- P63/mmc Lu(0001) on P-4m2 CdZnTe2(112) [zincblende (110)]: ML-r2SCAN+rVV10 with HSE06 band edges (remark: this method failed a lab check) φ_Bn 0.28 eV
- P6422 TaSi2(10-10) on Pbca ZnSb(001): ML-r2SCAN+rVV10 with HSE06 band edges (remark: this method failed a lab check) φ_Bn 0.53 eV
- hexagonal Mo2GaC (10-10) on tetragonal Cu2CdSnS4 (001): ML-r2SCAN+rVV10 with HSE06 band edges (remark: this method failed a lab check) φ_Bn 0.21 eV
- Fd-3m LaPt2(110) on P63/mmc InGaO3(10-12): ML-r2SCAN+rVV10 with HSE06 band edges (remark: this method failed a lab check) φ_Bn -0.27 eV